Estimated by a model fitted to DFT

surrogate HSE06 predicts that a complex of Te occupying one S site and a vacancy left by a missing S atom at nearest-neighbour separation in bulk 2H-WS2 has a binding energy of the -1 complex of 0.32 eV.

estimated HSE06 predicts that substitutional F on the C site and Bi on the Si sublattice on neighbouring sites in 4H-SiC (P63mc) has a binding energy of the complex formed via Bi_Si(-1) + F_C(+1) → Bi_Si–F_C(0) of 2.5 eV.

estimated HSE06 predicts that a F interstitial beside a Nb_W substitution in 2H-WSe2 has a binding energy (positive if they attract) (Nb_W(-1) + F_i(-1) + h⁺ → Nb_W–F_i(-1)) of 0.01 eV.

ML-HSE06 gives one C atom in place of a host Zn atom directly beside Li at an interstitial site in wurtzite ZnO a neutral-state association energy of 0.87 eV.

estimated HSE06 gives an extra, interstitial C atom beside substitutional Si on the Ga sublattice in wurtzite GaN (P63mc) a binding energy (positive if they attract) (Si_Ga(+1) + C_i(+1) → Si_Ga–C_i(+2)) of -0.35 eV.

ML-HSE06 predicts that the nearest-neighbour pair of substitutional Si on the Al site and the P_Al substitutional defect in wurtzite AlN (P63mc) has an energy released by the reaction P_Al(0) + Si_Al(+1) → P_Al–Si_Al(+1) of 0.39 eV.

ML-HSE predicts that a complex of vanadium in an interstitial position and hydrogen in an interstitial position in baddeleyite-type HfO2 has a complex binding energy for H_i (q = +1) + vanadium_i (q = 0) → (H_i–vanadium_i) (q = +1) (energy cost of separating the pair) of 0.64 eV.

ML-estimated HSE06 predicts that Mg on In's site next to Se on O's site in bixbyite In2O3 has a binding energy of the complex formed via Mg_In(-1) + Se_O(+2) → Mg_In–Se_O(+1) of 1.53 eV.

ML-HSE06 predicts that a single Ca atom replacing Ga as a nearest neighbour of Cd on the Ga sublattice in zinc-blende GaAs has an equilibrium binding energy at mid-gap of -0.35 eV.

ML-HSE06 predicts that Se on the O site next to an O interstitial in alpha-Al2O3 (R-3c) has a neutral-state association energy of 0.74 eV.

estimated HSE06 gives one H atom in an interstitial position directly beside C at an interstitial site in C-type Y2O3 a pair binding energy at total charge 0 of 1.25 eV.

ML-HSE06 gives C on the O sublattice and Cd on the Si sublattice side by side in α-quartz SiO2 a binding energy for E_F pinned at mid-gap of 2.12 eV.

estimated HSE06 gives a complex of substitutional Ca on the Ga sublattice and a V_Ga vacancy in β-Ga2O3 a binding energy (positive if they attract) (between neutral defects) of 1.84 eV.

surrogate HSE06 gives a F_O substitution next to P on the O site in MgO (Fm-3m) a pair binding energy (F_O(+1) + P_O(-1) → F_O–P_O(0)) of 0.69 eV.

ML-predicted DFT-HSE06 predicts that the complex formed by Ti-site C and a vanadium interstitial defect in rutile titanium dioxide has an E_bind for C_Ti^{×} + vanadium_i^{•••} ⇌ (C_Ti-vanadium_i)^{•••} (isolated defects minus complex) of 1.28 eV.

ML-HSE06 predicts that zirconium on the aluminum site paired with a nitrogen atom at an interstitial site in zinc-blende AlAs (F-43m) has a binding energy (positive if they attract) (Zr_Al(+1) + N_i(0) → Zr_Al–N_i(+1)) of 0.48 eV.